# Surrogate-model predictions for real and hypothetical materials (not simulated directly)

ML-r2SCAN+rVV10 with HSE06 band edges run on MgH2(110) contacted by δ-NbN(100) (remark: this method failed a lab check) finished: barrier height ΦBn = 1.2 eV